Estimates for ideal, clean interfaces

Re(0001)/Si-terminated W5Si3(110) by estimated r2SCAN+rVV10 (remark: this method has passed no lab check, and failed one on pairs that react) -> work of separation 4.28 J/m²
Ni3Se2(10-11) on Ba3As2O8(0001) by estimated r2SCAN+rVV10 (remark: this method failed a lab check: work of separation) -> work of separation 0.32 J/m²
CoAl(111) on Pt3Ge2(100) by estimated r2SCAN+rVV10 -> work of separation 4.12 J/m²
HfMo2(110) on VIr3(110) by estimated r2SCAN+rVV10 -> work of separation 6.42 J/m²
Ca(001)/V-terminated SrVO3(001) by estimated r2SCAN+rVV10 (remark: this method has passed no lab check, and failed one on pairs that react) -> work of separation 2.35 J/m²
Fd-3m NdMg2(111) on Pnma MoGe2(001) by estimated r2SCAN+rVV10 -> work of separation 2.81 J/m²
monoclinic MoTe2(001) on TiRu(110) by estimated r2SCAN+rVV10 -> work of separation 1.89 J/m²
Mo2N(101) on Cu(110) by estimated r2SCAN+rVV10 -> work of separation 4.45 J/m²
Pmmn TaNi3(100) on P-3m1 TiS2(0001) by estimated r2SCAN+rVV10 (remark: this method failed a lab check: work of separation) -> work of separation 2.12 J/m²
Si(111) on ZrS2(0001) by estimated r2SCAN+rVV10 -> work of separation 1.35 J/m²
YbIn(110) on Pb(100) by estimated r2SCAN+rVV10 -> work of separation 1.23 J/m²
RbDyO2(0001) on ZnSiN2(100) by estimated r2SCAN+rVV10 -> work of separation 0.54 J/m²
P63/mmc NbSe2(0001) on Cmcm TaB(010) by estimated r2SCAN+rVV10 -> work of separation 2.81 J/m²
CoSi(111) on MoB2(10-14) by estimated r2SCAN+rVV10 -> work of separation 3.81 J/m²
InGaP2(100) [zincblende (110)] on CaZn2P2(10-11) by estimated r2SCAN+rVV10 -> work of separation 0.55 J/m²
body-centered cubic W(110) on LaPb3(100) by estimated r2SCAN+rVV10 -> work of separation 2.53 J/m²
SrGa4(112) on Pt2Si(100) by estimated r2SCAN+rVV10 -> work of separation 2.24 J/m²
Pm-3m RuAl(100) on R-3m SmSI(0001) by estimated r2SCAN+rVV10 (remark: this method failed a lab check: work of separation) -> work of separation 1.08 J/m²
Pm-3m MgPd(110) on P63/mmc CuS(0001) by estimated r2SCAN+rVV10 -> work of separation 1.8 J/m²
Pt(001)/Mo2C(111) by estimated r2SCAN+rVV10 (remark: this method has passed no lab check, and failed one on pairs that react) -> work of separation 4.51 J/m²
cubic GeTe(100) on BaS3(001) by estimated r2SCAN+rVV10 -> work of separation 0.31 J/m²
AlTi4N3(0001) on Hf5Ge3(0001) by estimated r2SCAN+rVV10 -> work of separation 4.1 J/m²
I41/a BaWO4(001) on Cmme Pb2OClF(010) by estimated r2SCAN+rVV10 -> work of separation 0.53 J/m²
AuBr(001) on VFeSb(100) by estimated r2SCAN+rVV10 -> work of separation 1.25 J/m²